Estimates from a network trained on simulations for real and hypothetical materials

compound	space group	case	functional	E$_{form}$ [eV]
intermetallic LaZr$_{2}$Ga$_{2}$	I4/mmm	neutral La vacancy, under lanthanum-rich conditions	ML-DFT (r2SCAN)	3.72
actinium cobalt silicide Ac$_{3}$CoSi$_{5}$	P$\bar{6}$2m	neutral Co vacancy, under cobalt-rich conditions	ML-DFT (r2SCAN)	0.70
Mn$_{2}$Si$_{3}$O$_{8}$	C2/m	neutral O vacancy, under oxygen-rich conditions	ML-DFT (r2SCAN)	5.91
Sm2InAgRh4	P-6	neutral In vacancy, In-rich	ML-DFT (r2SCAN)	2.97
rubidium cerium manganese telluride RbCeMnTe$_{3}$	Cmcm	neutral Rb vacancy, under rubidium-rich conditions	ML-r2SCAN+rVV10	3.03
Cu$_{2}$MgGeTe$_{4}$	I$\bar{4}$2m	neutral Cu vacancy, under copper-rich conditions	ML-DFT (r2SCAN)	0.26
triniobium germanide	Pm$\bar{3}$n	neutral Nb vacancy, under niobium-rich conditions	ML-DFT (r2SCAN)	1.74
intermetallic LiCu$_{2}$Sn	P6$_{3}$/mmc	neutral Cu vacancy, under copper-rich conditions	ML-DFT (r2SCAN)	0.46